crystal, space group, method, ε_2^inter(1.25 eV)
LaZn12, "Pmmn, No. 59", ML-r2SCAN, 41.9
CaCr2SiN, Cmcm, ML-r2SCAN, 20.8
Ca3Mg7Ge4, "C2/m, No. 12", ML-r2SCAN, 20.1
Zr3Ti3MnAu, "I4/mmm, No. 139", ML-r2SCAN, 36.2
Nb3NiC, "Cmcm, No. 63", ML-r2SCAN, 36.8
Sr8HgIn2, "C2/m, No. 12", ML-r2SCAN, 24.9
Y3Zr2Ag, "P4/mmm, No. 123", ML-r2SCAN, 31.3
Au3WSb, "P21/m, No. 11", ML-r²SCAN+rVV10, 31.9
Sr2MgCu3Ge4, "P-4m2, No. 115", ML-r2SCAN, 17.3
Ba5Sr12AlZnSn6, "P-62m, No. 189", ML-r2SCAN, 16.1
Mg2Zn3Si8, "C2/m, No. 12", ML-r2SCAN, 8.7
Y2InSe, "R3m, No. 160", ML-r2SCAN, 20.3
La4OS2, "R-3m, No. 166", ML-r²SCAN+rVV10, 19.6
La3NiAg2, "P2/m, No. 10", ML-r2SCAN, 21.0
LaScPd2Ge2, P-3m1, ML-r2SCAN, 14.2
Y3Zn2Ga, "P-3m1, No. 164", ML-r2SCAN, 19.7
B4IrPd, "P4/mmm, No. 123", ML-r2SCAN, 18.6
La4Ni3Cu, Pmm2, ML-r2SCAN, 26.2
Ta4TiSi2Pb, "P6/mmm, No. 191", ML-r2SCAN, 32.5
Sr6La3AlGa2P6, "P2/m, No. 10", ML-r2SCAN, 6.2
SrPdCuGe2, "R-3, No. 148", ML-r2SCAN, 14.7
Mn6Sc2S, "P-62m, No. 189", ML-r2SCAN, 27.6
Ca2Rh3AuGa4, "P-4m2, No. 115", ML-r2SCAN, 29.8
Ba6Eu4Y20Si15Pd5, "R3m, No. 160", ML-r2SCAN, 17.7
Zr5Pb3O, "P63/mcm, No. 193", ML-r2SCAN, 21.3
La12AlO20, "I23, No. 197", ML-r2SCAN, 0.526
Y3Mn5Al4Si3Au6, "R3, No. 146", ML-r2SCAN, 24.1
Ag2AsPd12S, Cm, ML-r2SCAN, 35.5
TiCoRhSi, "F-43m, No. 216", ML-r2SCAN, 12.1
Gd2Mn6As4Pd15, "C2/c, No. 15", ML-r2SCAN, 30.4
InMg2Al2, "P4/mbm, No. 127", ML-r2SCAN, 51.1
NiPd3B2, "C2/m, No. 12", ML-r2SCAN, 22.2